These calculated values have been blurred a little, so none is exact

We ran approximate DFT-HSE06 on the complex formed by Ta replacing Hf and N replacing O in o-HfO₂ (Pca2₁, orthorhombic) and found that its charge-state transition level (2+/3+) referenced to the VBM is 1.61 eV.